| crystal | space group | case | functional | remark | result |
|---|---|---|---|---|---|
| Hf7TiO16 | P-1 | - | ML-HSE06 | - | predicted band gap 4.54 eV |
| Si0.875Ge0.0625Sn0.0625–GaAs0.5625P0.4375 heterointerface (substrate: GaAs(110)) | - | - | ML-HSE06+SOC | this method failed a lab check | ΔEv (Si0.875Ge0.0625Sn0.0625 relative to GaAs0.5625P0.4375) 0.20 eV |
| Zr2IrAl | P21/m | (10-1) surface | ML-r2SCAN | - | work function Φ 3.71 eV |
| rhombohedral As2SSe2 | No. 166 | - | ML-HSE06+D3 | without LO-TO splitting | top zone-centre optical mode 290 cm⁻¹ |
| hexagonal Sr(0001)/tetragonal InGaP2(112) [zincblende (110)] interface | - | - | ML-r²SCAN+rVV10 with HSE06 band edges | this method failed a lab check | n-type Schottky barrier height 0.82 eV |
| monoclinic AlAsCdS | No. 6 | Zn_Al | ML-r²SCAN+rVV10 with HSE06 band edges | further charges may be stable | acceptor level (-1/0) above Ev 0.17 eV |
| orthorhombic Ca2In2S3Se2 | No. 61 | (001) surface plane | ML-r2SCAN | - | ionization energy 6.01 eV |
| tetragonal Ca3Mn6O2Rh9 | No. 131 | - | ML-r2SCAN | - | shear modulus 60 GPa |
| monoclinic Al7As4GaP4 | No. 4 | Al vacancy (V_Al) diffusion, ion charge: 3, path: the easiest | ML-r²SCAN+rVV10 on a learned potential's paths | - | diffusion barrier 1.63 eV |
| ScNbO4 | P2/c | O migration by the vacancy mechanism, charge: -2, path: the easiest | ML-HSE06 on a learned potential's paths | - | diffusion barrier 1.03 eV |
| film of W(110) on MgTiO3(0001) | - | - | ML-r²SCAN+rVV10 | this method failed a lab check | interface separation energy 1.43 J m-2 |
| orthorhombic C4Sr3Te | No. 71 | B_C | ML-HSE06 | further charges may be stable | donor level (0/+1) above Ev 0.46 eV |
| film of Ag(111) on Li2SiO3(100) | - | - | ML-r²SCAN+rVV10 with HSE06 band edges | - | n-type Schottky barrier height 3.74 eV |
| rhombohedral CaCN2(01-12) on tetragonal AlGaAs2(100) [zincblende (110)] | - | - | ML-r²SCAN+rVV10 | this method failed a lab check | work of separation per unit area 0.93 J m-2 |
| film of Ir(001) on Si2N2O(010) | - | - | ML-r²SCAN+rVV10 with HSE06 band edges | - | n-type Schottky barrier height 4.46 eV |
| trigonal Br6CdCsY | No. 149 | - | ML-HSE06 | - | ε∞ 2.91 |
| MnCoPd6 | Fm-3m | neutral Pd vacancy, Pd-rich | ML-r2SCAN | - | energy of formation 1.35 eV |
| cubic CoSi(111) on cubic LaPt2(100) | - | - | ML-r²SCAN+rVV10 | this method failed a lab check | work of separation per unit area 3.45 J m-2 |
| tetragonal Nb3O20V5 | No. 75 | - | ML-HSE06 | - | predicted band gap 2.78 eV |
| Sc2ReC | P63/mmc | (0001) surface | ML-r2SCAN | - | surface energy per unit area 1.38 J m-2 |
| monoclinic Cs2LaPrSe4 | No. 10 | - | ML-HSE06 | 4f levels left out | predicted band gap 2.65 eV |
| Al2MoO6 | P42/mnm | - | ML-r²SCAN+U | - | predicted band gap 1.30 eV |
| monoclinic Sc2Se4Sr | No. 10 | - | ML-r²SCAN+rVV10 | - | incompressibility 50.9 GPa |